Compound & Symmetry & Functional & Maximum e$_{31}$,f [C/m2] \\
\hline
RbHo$_3$PN$_4$O$_3$ & P1 & ML-r2SCAN+U and PBEsol+U & 0.49 \\
Mg$_3$CdS$_4$ & P$\bar{4}$3m & ML-r2SCAN+rVV10 and r2SCAN & 0.327 \\
NaBaAs & P$\bar{6}$2m & ML-r2SCAN+rVV10 and r2SCAN & 0.151 \\
BaHg2ZrS4 & I222 & ML-r2SCAN+rVV10 and r2SCAN & 0.38 \\
CaAl2Sn2O8 & P21 & ML-DFT (r2SCAN) & 0.59 \\
MgCdH2BrClO2 & P63mc & ML-r2SCAN+rVV10 and r2SCAN & 0.359 \\
BaAg$_2$SiTe$_2$S$_2$ & C2 & ML-r2SCAN+rVV10 and r2SCAN & 0.48 \\
Cs$_3$BaVSiO$_{11}$ & Cm & ML-DFT (r2SCAN) & 0.39 \\
AgGaGeSe4 & I-4 & ML-DFT (r2SCAN) & 0.167 \\
In2SbP & I-42d & ML-r2SCAN+rVV10 and r2SCAN & 0.064 \\
AgAuCr$_2$S$_4$ & P$\bar{6}$m2 & ML-r2SCAN and PBEsol+U & 0.041 \\
CdAg2GeSeS3 & Cm & ML-DFT (r2SCAN) & 0.38 \\
Ba$_2$WO$_3$Cl$_4$ & Cc & ML-DFT (r2SCAN) & 0.312 \\
ZnTiSiO$_5$ & Cc & ML-DFT (r2SCAN) & 1.41 \\
Sr$_4$SiO$_7$ & P2$_1$ & ML-r2SCAN and HSE06 & 0.51 \\
YSb$_5$O$_{14}$ & P2$_1$ & ML-DFT (r2SCAN) & 0.299 \\
FeAlV2O6 & P1 & ML-r2SCAN+U and HSE06 & 1.29 \\
Na$_5$Dy$_4$Ge$_4$O$_{16}$F & I$\bar{4}$ & ML-DFT (r2SCAN) & 0.306 \\
gallium niobate & I$\bar{4}$ & ML-DFT (r2SCAN) & 0.286 \\
Tl2Pd7Se3S9 & P21 & ML-r2SCAN+rVV10 and r2SCAN & 0.182 \\
TeSc2VO6 & P1 & ML-r2SCAN+U and HSE06 & 1.29 \\
MgAl$_{14}$As$_7$P$_9$ & P$\bar{4}$m2 & ML-r2SCAN+rVV10 and r2SCAN & 0.040 \\
CdZnS$_2$ & P3m1 & ML-DFT (r2SCAN) & 0.36 \\
AgCd2AlTe4 & I-42m & ML-DFT (r2SCAN) & 0.130 \\
NaYGeS$_4$ & I23 & ML-r2SCAN+rVV10 and r2SCAN & 0.348 \\
PtOS & P3m1 & ML-r2SCAN+rVV10 and r2SCAN & 0.59 \\
HgCdS$_2$ & P$\bar{4}$m2 & ML-DFT (r2SCAN) & 0.69 \\
ScSr$_2$O$_5$ & Cc & ML-r2SCAN+U and HSE06 & 0.303 \\
Mg$_{28}$Al$_3$RhSe$_{21}$S$_{13}$ & C2 & ML-DFT (r2SCAN) & 0.315 \\
CaZnSn$_2$As$_4$ & I$\bar{4}$2m & ML-DFT (r2SCAN) & 0.353 \\
Ru2CrMgCl6F6 & P-42c & ML-r2SCAN+U and HSE06 & 0.066 \\